compound & symmetry & theory & result \\
\hline
Pd$_3$As & Pm-3m, no. 221 & ML-r²SCAN, quasi-harmonic to first order & r²SCAN orientation-averaged coefficient of linear thermal expansion at 300 K 16 ppm/K \\
HfTa$_2$Ti$_2$CuInSn$_2$ & P2$_1$, no. 4 & ML-r²SCAN, quasi-harmonic to first order & r²SCAN orientation-averaged coefficient of linear thermal expansion at 300 K 9 ppm/K \\
BaNd$_2$BeO$_5$ & P3, no. 143 & ML-r²SCAN, quasi-harmonic to first order & r²SCAN orientation-averaged coefficient of linear thermal expansion at 300 K 11 ppm/K \\
Ca2ZrPt4Ge3 & P-4m2 & ML-r²SCAN, quasi-harmonic to first order & r²SCAN orientation-averaged coefficient of linear thermal expansion at 300 K 12 ppm/K \\
MnNi$_6$Ge$_4$ & P-6, no. 174 & ML-r²SCAN, quasi-harmonic to first order & r²SCAN orientation-averaged coefficient of linear thermal expansion at 300 K 14 ppm/K \\
MgSiO$_3$ & C2/c, no. 15 & ML-r2SCAN & direction-averaged coefficient of linear thermal expansion (CLTE) at 300 K 9 ppm/K \\
Sc$_9$B$_4$Mo$_3$O$_4$ & P-62m, no. 189 & ML-r²SCAN, quasi-harmonic to first order & r²SCAN orientation-averaged coefficient of linear thermal expansion at 300 K 8 ppm/K \\
La$_2$Sc$_3$Ni$_{21}$ & P4/mmm, no. 123 & ML-r²SCAN, quasi-harmonic to first order & r²SCAN orientation-averaged coefficient of linear thermal expansion at 300 K 12 ppm/K \\
Ag$_7$Al$_3$ & C2/m, no. 12 & ML-r²SCAN, quasi-harmonic to first order & r²SCAN orientation-averaged coefficient of linear thermal expansion at 300 K 20 ppm/K \\
TaAlSi & Cmcm, no. 63 & ML-r2SCAN & direction-averaged coefficient of linear thermal expansion (CLTE) at 300 K 8 ppm/K \\
Tl$_2$PbBi & P4/mmm, no. 123 & ML-r2SCAN & direction-averaged coefficient of linear thermal expansion (CLTE) at 300 K 27 ppm/K \\
N4As3S & Pm & ML-r²SCAN+rVV10, quasi-harmonic to first order & r²SCAN orientation-averaged coefficient of linear thermal expansion at 300 K 12 ppm/K \\
Zr2Zn3Al & P63/mmc & ML-r2SCAN & direction-averaged coefficient of linear thermal expansion (CLTE) at 300 K 11 ppm/K \\
As & Cmce & ML-r²SCAN+rVV10 & direction-averaged coefficient of linear thermal expansion (CLTE) at 300 K 10 ppm/K \\
Cu6As5 & C2/c & ML-r2SCAN & direction-averaged coefficient of linear thermal expansion (CLTE) at 300 K 16 ppm/K \\
CdWN2 & F-43m & ML-r²SCAN, quasi-harmonic to first order & r²SCAN orientation-averaged coefficient of linear thermal expansion at 300 K 5 ppm/K \\
Mg$_3$Al$_{10}$Ga$_2$Ni$_{15}$ & R3, no. 146 & ML-r²SCAN+rVV10, quasi-harmonic to first order & r²SCAN orientation-averaged coefficient of linear thermal expansion at 300 K 11 ppm/K \\
HfSn & P6/mmm, no. 191 & ML-r2SCAN & direction-averaged coefficient of linear thermal expansion (CLTE) at 300 K 9 ppm/K \\
C$_{13}$H$_{22}$O$_5$ & P-1, no. 2 & ML-r²SCAN, quasi-harmonic to first order & r²SCAN orientation-averaged coefficient of linear thermal expansion at 300 K 26 ppm/K \\
CaRh$_6$Ba$_4$ & P6/mmm, no. 191 & ML-r²SCAN, quasi-harmonic to first order & r²SCAN orientation-averaged coefficient of linear thermal expansion at 300 K 13 ppm/K \\
Gd$_2$TaO$_5$ & P-1, no. 2 & ML-r2SCAN & direction-averaged coefficient of linear thermal expansion (CLTE) at 300 K 7 ppm/K \\
ZrNiAl-type HoPdAl & - & ML-r²SCAN, quasi-harmonic to first order & r²SCAN orientation-averaged coefficient of linear thermal expansion at 300 K 12 ppm/K \\
Mn$_6$Nb$_7$W$_3$N$_{18}$ & P2$_1$/m, no. 11 & ML-r2SCAN & direction-averaged coefficient of linear thermal expansion (CLTE) at 300 K 7 ppm/K \\
LuVBi$_2$ & P2$_1$/m, no. 11 & ML-r²SCAN, quasi-harmonic to first order & r²SCAN orientation-averaged coefficient of linear thermal expansion at 300 K 14 ppm/K \\